Pt3Ge5P6 [I-43m], interstitial Sn / an ML model of the study of a defect (r²SCAN, against HSE06's band edges) (remark: further charges may be stable) / mid-gap defect formation energy in the most favourable chemical-potential limit 3.6 eV
SnGeO4 [Cmmm], Ti on Ge's site / an ML model of the study of a defect (r²SCAN, against HSE06's band edges, with one trapped carrier's self-interaction removed) (remark: further charges may be stable) / mid-gap defect formation energy in the most favourable chemical-potential limit 0.1 eV
tetragonal Ba₂O₆RhTa [P4/m, no. 83], Rh-on-Ta antisite (Rh_Ta), in the growth that favours it most / ML-r²SCAN with HSE06 band edges (remark: further charges may be stable) / E_form (EF at midgap) -0.4 eV
monoclinic BiInSe₃ [P2₁/m, no. 11], Se-on-Bi antisite (Se_Bi), in the growth that favours it most / ML-r²SCAN+rVV10 with HSE06 band edges (remark: further charges may be stable) / E_form (EF at midgap) 0.8 eV
Na2MgSiS4 [Pc], S vacancy, in the growth that favours it most / ML-r²SCAN with HSE06 band edges (remark: further charges may be stable) / E_form (EF at midgap) 1.9 eV
BaCaO2 [I41/amd], K on Ba's site / an ML model of the study of a defect (r²SCAN, against HSE06's band edges) (remark: further charges may be stable) / mid-gap defect formation energy in the most favourable chemical-potential limit -1.0 eV
monoclinic FLuO₃Si [P2₁/m, no. 11], F-on-O antisite (F_O), in the growth that favours it most / ML-r²SCAN with HSE06 band edges (remark: further charges may be stable) / E_form (EF at midgap) 0.5 eV
tetragonal Ba₂S₅Te₂ [I-4, no. 82], As replacing S (As_S), in the growth that favours it most / ML-r²SCAN+rVV10 with HSE06 band edges (remark: further charges may be stable) / E_form (EF at midgap) 1.8 eV
Ba2Sn2AsP3 [Fmm2], Ba vacancy, in the growth that favours it most / ML-r²SCAN+rVV10 with HSE06 band edges (remark: further charges may be stable) / E_form (EF at midgap) 1.6 eV
Cu2CdPbS4 [Pmn21], Pb on Cd's site, in the growth that favours it most / ML-r²SCAN with HSE06 band edges (remark: further charges may be stable) / E_form (EF at midgap) 0.4 eV
CuBO2 [I-42d], Pr on Cu's site, in the growth that favours it most / ML-r²SCAN with HSE06 band edges (remark: further charges may be stable) / E_form (EF at midgap) 5.6 eV
orthorhombic MgP₂ [Pna2₁, no. 33], Mo replacing P (Mo_P) / an ML model of the study of a defect (r²SCAN, against HSE06's band edges) (remark: further charges may be stable) / mid-gap defect formation energy in the most favourable chemical-potential limit 5.0 eV
monoclinic Br₂NaRb [P2, no. 3], vacant Na site (Va_Na) / an ML model of the study of a defect (r²SCAN, against HSE06's band edges, with one trapped carrier's self-interaction removed) (remark: further charges may be stable) / mid-gap defect formation energy in the most favourable chemical-potential limit 0.3 eV
Tb2PdO4 [Cmce], Tb vacancy, in the growth that favours it most / ML-r²SCAN with HSE06 band edges (remark: further charges may be stable) / E_form (EF at midgap) 3.4 eV
tetragonal BeMgP₄Sn₂ [I-4, no. 82], O replacing P (O_P), in the growth that favours it most / ML-r²SCAN with HSE06 band edges (remark: further charges may be stable) / E_form (EF at midgap) 3.0 eV
monoclinic Ag₂In₂Se₃Te [C2, no. 5], La replacing Te (La_Te), in the growth that favours it most / ML-r²SCAN+rVV10 with HSE06 band edges (remark: further charges may be stable) / E_form (EF at midgap) 2.8 eV